However they are worded, all statements below give machine-learned estimates of the named method's results, not calculations or measurements. Some random noise has been added.

We report the estimated HSE06 incremental interstitial binding energy for Ge (Fd-3m) containing one vanadium atom in an interstitial position attached to a monovacancy with one Mg substituted in its first shell (remark: all defects neutral) as 3.0 eV.
Here the relaxed separation work for the TiN(001)/Ti-ended TiB2(0001) (aluminium diboride structure) junction incorporating B at 1/2 monolayer coverage (remark: not checked against measurements) is given by estimated r2SCAN as 2.5 J/m2.
The estimated HSE06 result for the pair binding energy (neutral charge states, negative if unbound) of vanadium on the Ga sublattice adjacent to one Na atom in place of a host Ga atom in GaAs (F-43m) is 2.3 eV.
Estimated HSE06 pairwise binding energy for the first-neighbour pair formed by a single N atom replacing Si and a single Cu atom replacing Si in silicon (remark: all defects neutral): about 2.09 eV.
Applied to an interstitial F atom and the Sn-on-Zn substitution side by side in zinc-blende ZnS, estimated HSE06 gives the neutral-state binding energy as 3.84 eV.
Estimated HSE06 predicts the vacancy-dopant cluster binding energy (amount by which the neutral cluster lies below all its isolated neutral parts) for a vacant site bordered by one Zn and two Sn in substitutional positions in Si (Fd-3m) to be 3.9 eV.
Result for Cd on the Ge sublattice immediately neighbouring the F_Ge substitutional defect in Ge (Fd-3m), estimated HSE06 level, complex binding energy (sum of the two neutral formation energies minus that of the neutral pair): about 1.8 eV.
The estimated HSE06 prediction for the defect-pair binding energy (all species neutral, positive for attraction) of GaP containing one Co atom in an interstitial position and a single Br atom replacing P as nearest neighbours is about 0.1 eV.
Estimated HSE06 | the nearest-neighbour configuration of Ru at an interstitial site and one Re atom in place of a host In atom in InP (F-43m) | pairing energy (isolated neutral defects minus neutral pair, positive if bound) | about 1.6 eV
As for substitutional Sb on the Si site at the buried interface of CrGe (FeSi type)-covered Si(111) (remark: an idealized interface), the best-site segregation energy (interface minus semiconductor interior) with estimated r2SCAN comes out at -0.43 eV.
This section concerns the nearest-neighbour pair of the B_i defect and the Ni_i defect in zinc-blende GaSb, whose pairing energy (isolated neutral defects minus neutral pair, positive if bound) in estimated HSE06 is 1.69 eV.
Result for an extra Hf atom between lattice sites next to Mn on the Ge sublattice in Ge, estimated HSE06 level, complex binding energy (sum of the two neutral formation energies minus that of the neutral pair): 2.5 eV.
Estimated r2SCAN predicts the work of separation for an interface holding N at 0.19 monolayer coverage between Fe(110) and delafossite-type PtCoO2(11-20) (remark: not checked against measurements) to be about 2.59 J/m².
Q: What is the estimated r2SCAN interfacial dopant segregation energy for the S-on-Si substitution located at the Si(001)/HfGe2 (C49) boundary (remark: an idealized interface)? A: about -2.7 eV.
